The following values are all machine-learning estimates of the named functional's results, rather than calculations or measurements. Some random noise has been added.

In estimated HSE06, the pair binding energy (energy of the isolated neutral defects minus that of the neutral pair) associated with Sc at a site normally held by Ge with one Ni atom in place of a host Ge atom as its nearest neighbour in rutile GeO2 is 0.31 eV.
Property: defect binding energy (pair and separate parts all uncharged, positive means bound); system: a pair of adjacent defects in monolayer MoSe2 comprising Zn occupying one Mo site and the Ta adatom; estimated HSE06 value: 2.55 eV.
The estimated HSE06 number for the pair dissociation energy (energy needed to split the neutral pair into isolated neutral defects) of a pair of adjacent defects in orthorhombic Si2N2O comprising an empty Si lattice site and substitutional Ag on the Si site is 3.3 eV.
The pairing energy (isolated neutral defects minus neutral pair, positive if bound) obtained with estimated HSE06 for an interstitial Ag atom and Y on the B sublattice on neighbouring sites in cubic BN is 1.22 eV.
For the nearest-neighbour pair of a single Te atom replacing As and the Co_i defect in In0.5Ga0.5As, with In and Ga in alternate (001) planes (the real alloy is mostly random) (remark: all defects neutral), we find the estimated HSE06 pair binding energy to be about 0.3 eV.
Q: What is the estimated HSE06 defect-pair binding energy (all species neutral, positive for attraction) for rutile TiO2 with a vacancy on the Ti sublattice sitting right next to S occupying one O site? A: 5.50 eV.
